Output of a DFT surrogate for real and hypothetical materials (not first-principles results)

With ML-r2SCAN+rVV10, we obtain for a-Zr0.52W0.48O2.48 (remark: a learned potential made the glass) a Young's modulus of 67 GPa.

With ML-HSE06 + spin-orbit coupling, we obtain for the InxGa1−xAs (x = 0.125)/InxAl1−xP (x = 0.5625) heterojunction, (001) orientation, at the in-plane lattice constant of In0.4375Al0.5625As (remark: this method failed a lab check) a hole barrier from the first layer into the second of 0.7 eV.

Calculations on ZrYO3 (C2, monoclinic) with ML-r2SCAN meta-GGA (remark: without LO-TO splitting) yield a highest zone-center phonon frequency of 619 cm⁻¹.

With ML-r2SCAN+rVV10, we obtain for the Bi(0001)/ZrO2(110) (polar orthorhombic hafnia structure) interface (remark: this method failed a lab check) a work of separation of 0.5 J/m².

Calculations on paired Ga-on-Pd and Pd-on-Ga antisites in Ga7Pd3 (Im-3m, cubic) (charge: 0) with ML-r2SCAN meta-GGA yield an energy to exchange two nearby atoms of 1.4 eV.

With ML-r2SCAN, quasi-harmonic to first order, we obtain for Be15Pd2Al (P-6m2, hexagonal) a mean linear thermal expansion at 300 K by r2SCAN of 11 10⁻⁶/K.

With ML-r2SCAN meta-GGA, we obtain for Y3LaB24 (Pmmm, orthorhombic) a predicted band gap of 0.0 eV.

With ML-r2SCAN+rVV10 with HSE06 band edges, we obtain for Sb on Ge's site in Ag2GeTe2S (Cmc21) (in the growth that favours it most) (remark: further charges may be stable) a formation energy with Fermi level in mid gap of 0.7 eV.

With ML-HSE06 hybrid DFT, we obtain for ThMgNd2O6 (P21/c, monoclinic) a static dielectric constant of 25.

Calculations on C6H12F6O8S4Sr (C2/c) with ML-r2SCAN+rVV10, averaged at 300 K yield a mean hole mass of 19 mₑ.

Calculations on a-Te0.69Y0.31O1.845 with ML-r2SCAN+rVV10 (remark: a learned potential made the glass) yield a formation energy of -1.9 eV/atom.

With ML-r2SCAN meta-GGA, we obtain for Ta2SeS2 (P21/m, monoclinic) a formation energy of -1.1 eV per atom.